{"compound": "PbZr0.5Ge0.5O3/KTa0.75Nb0.25O3 on BaTiO3(001)", "method": "an ML model of a dielectric-dependent hybrid + spin-orbit coupling", "remark": "this method failed a lab check", "VBO (PbZr0.5Ge0.5O3 − KTa0.75Nb0.25O3) [eV]": 0.86}
{"compound": "NaSbO3/Ca0.5Sr0.5TiO3 interface, coherently strained to (001)-oriented CaHfO3", "method": "an ML model of a dielectric-dependent hybrid + spin-orbit coupling", "remark": "this method failed a lab check", "VBO (NaSbO3 − Sr0.5Ca0.5TiO3) [eV]": -0.86}
{"compound": "KTaO3/BaSn0.25Hf0.75O3 interface, coherently strained to (001)-oriented Ba0.5Sr0.5TiO3", "method": "an ML model of a dielectric-dependent hybrid + spin-orbit coupling", "remark": "this method failed a lab check", "VBO (KTaO3 − BaHf0.75Sn0.25O3) [eV]": 0.14}
{"compound": "Sr0.5Ca0.5Zr0.5Ti0.5O3/SrTiO3 interface, coherently strained to (001)-oriented KTa0.25Nb0.75O3", "method": "an ML model of a dielectric-dependent hybrid + spin-orbit coupling", "remark": "this method failed a lab check", "VBO (Sr0.5Ca0.5Zr0.5Ti0.5O3 − SrTiO3) [eV]": -0.58}
{"compound": "LaScO3/LaSc0.75Al0.25O3 interface, coherently strained to (001)-oriented SrZr0.75Sn0.25O3", "method": "an ML model of a dielectric-dependent hybrid + spin-orbit coupling", "remark": "this method failed a lab check", "VBO (LaScO3 − LaAl0.25Sc0.75O3) [eV]": -0.05}
{"compound": "BaSnO3/Ca0.5Ba0.5SnO3 interface, coherently strained to (001)-oriented BiGa0.75In0.25O3", "method": "an ML model of a dielectric-dependent hybrid + spin-orbit coupling", "remark": "this method failed a lab check", "VBO (BaSnO3 − Ba0.5Ca0.5SnO3) [eV]": 0.07}
{"compound": "AgTaO3/PbTi0.5Zr0.5O3 interface, coherently strained to (001)-oriented SrTiO3", "method": "an ML model of a dielectric-dependent hybrid + spin-orbit coupling", "remark": "this method failed a lab check", "VBO (AgTaO3 − PbZr0.5Ti0.5O3) [eV]": -0.37}
{"compound": "β-AlGaO3/β-Al0.25In0.25Ga1.5O3 on β-In0.25Ga1.75O3(−201)", "method": "an ML model of a dielectric-dependent hybrid + spin-orbit coupling", "remark": "this method failed a lab check", "VBO (β-AlGaO3 − β-Al0.25In0.25Ga1.5O3) [eV]": -0.21}
{"compound": "LaSc0.25Ga0.75O3/KTaO3 interface, coherently strained to (001)-oriented PbTiO3", "method": "an ML model of a dielectric-dependent hybrid + spin-orbit coupling", "remark": "this method failed a lab check", "VBO (LaGa0.75Sc0.25O3 − KTaO3) [eV]": 0.13}
{"compound": "CaTi0.75Hf0.25O3/SrTiO3 interface, coherently strained to (001)-oriented Sr0.5Pb0.5Zr0.5Hf0.5O3", "method": "an ML model of a dielectric-dependent hybrid + spin-orbit coupling", "remark": "this method failed a lab check", "VBO (CaHf0.25Ti0.75O3 − SrTiO3) [eV]": -0.31}
{"compound": "AgTaO3/AgNbO3 interface, coherently strained to (001)-oriented Sr0.5Pb0.5TiO3", "method": "an ML model of a dielectric-dependent hybrid + spin-orbit coupling", "remark": "this method failed a lab check", "VBO (AgTaO3 − AgNbO3) [eV]": -0.26}
{"compound": "Pb0.5Ba0.5ZrO3/Ba0.5Pb0.5Hf0.75Ge0.25O3 interface, coherently strained to (001)-oriented Sr0.5Pb0.5HfO3", "method": "an ML model of a dielectric-dependent hybrid + spin-orbit coupling", "remark": "this method failed a lab check", "VBO (Ba0.5Pb0.5ZrO3 − Ba0.5Pb0.5Hf0.75Ge0.25O3) [eV]": 0.22}
{"compound": "β-In0.5Al1.5O3/β-AlGa0.75In0.25O3 interface, coherently strained to (010)-oriented β-AlGaO3", "method": "an ML model of a dielectric-dependent hybrid + spin-orbit coupling", "remark": "this method failed a lab check", "VBO (β-Al1.5In0.5O3 − β-AlIn0.25Ga0.75O3) [eV]": -0.14}
{"compound": "La0.5Y0.5Al0.25Sc0.75O3/LaY0.75Sc0.25O3 interface, coherently strained to (001)-oriented PbSn0.5Ti0.5O3", "method": "an ML model of a dielectric-dependent hybrid + spin-orbit coupling", "remark": "this method failed a lab check", "VBO (La0.5Y0.5Al0.25Sc0.75O3 − LaSc0.25Y0.75O3) [eV]": 0.02}
{"compound": "SrTi0.75Sn0.25O3/Sr0.5Pb0.5Sn0.75Ge0.25O3 interface, coherently strained to (001)-oriented K0.5Na0.5Ta0.5Nb0.5O3", "method": "an ML model of a dielectric-dependent hybrid + spin-orbit coupling", "remark": "this method failed a lab check", "VBO (SrSn0.25Ti0.75O3 − Sr0.5Pb0.5Sn0.75Ge0.25O3) [eV]": -0.61}
{"compound": "BaZrO3/Sr0.5Ba0.5HfO3 interface, coherently strained to (001)-oriented NaNbO3", "method": "an ML model of a dielectric-dependent hybrid + spin-orbit coupling", "remark": "this method failed a lab check", "VBO (BaZrO3 − Ba0.5Sr0.5HfO3) [eV]": 0.08}